Surrogate-model predictions

When the orthorhombic KO(111)/cubic Ge(111) interface is calculated with ML-predicted r2SCAN+rVV10, the separation work is 0.49 J/m^2.